Formula; Space group; Theory; Electronic permittivity
CaMn2As2; P4/mnc, tetragonal; ML-hybrid DFT (HSE06); 10.2